1. (111)-oriented EuScO3 surface in No. 73: ML-DFT-r2SCAN valence band maximum below the vacuum level 5.16 eV
2. (10-11)-oriented Bi4Sb2Se3 surface in No. 164: ML-r2SCAN+D4 valence band maximum below the vacuum level 4.89 eV
3. (10-17)-oriented B6Sb surface in No. 166: ML-r2SCAN+rVV10 valence band maximum below the vacuum level 5.54 eV
4. (210)-oriented Sr2ErNbO6 surface in No. 225: ML-DFT-r2SCAN (remark: 4f levels left out) valence band maximum below the vacuum level 4.84 eV